crystal	theory	remark	work per unit area to separate the interface into two free surfaces [J m-2]
hexagonal Pr(0001) grown on monoclinic TaON(111̄)	ML-r2SCAN+rVV10	this method failed a lab check	2.50
L12 ThRh₃(110) grown on tetragonal Bi₂O₂Se(101), fit 3	ML-r2SCAN+rVV10	this method failed a lab check	2.18
tetragonal VNi₃(112) grown on cubic CsF(100)	ML-r2SCAN+rVV10	this method failed a lab check	0.65
Fm-3m LiI(100) on P42/mnm CoF2(100)	ML-r2SCAN+rVV10	this method failed a lab check	0.48
hexagonal SrIn₂P₂(101̄0) grown on tetragonal MgF₂(110), fit 2	ML-r2SCAN+rVV10	this method failed a lab check	0.43
I4/mmm Sr3Ti2O7(001) on Fm-3m CaO(100)	ML-r2SCAN+rVV10	this method failed a lab check	0.63
Pnma CuSbS2(001) on Fm-3m K2Te(111)	ML-r2SCAN+rVV10	this method failed a lab check	0.37
tetragonal AgInSe₂(110) grown on zinc-blende AgI(111)B	ML-r2SCAN+rVV10	this method failed a lab check	0.46